At the ML-HSE level, BaSrAuAs (space group F-43m, #216) shows a predicted bandgap energy of 0.94 eV.
At the ML-HSE06+SOC level, In0.25Ga0.75As/Al0.3125Ga0.6875As on Al0.125Ga0.875As(001) (remark: this method failed a lab check) shows a conduction band offset E<sub>c</sub>(second layer) − E<sub>c</sub>(first layer) of 0.49 eV.
According to ML-r²SCAN, BiMgO2Cl (space group P4mm) has a compression modulus of 51.4 GPa.
According to ML-r²SCAN, a (10-11) slab of ZrV<sub>6</sub>Ge<sub>6</sub> (space group P6/mmm, #191) has a specific surface energy of 2.02 J/m2.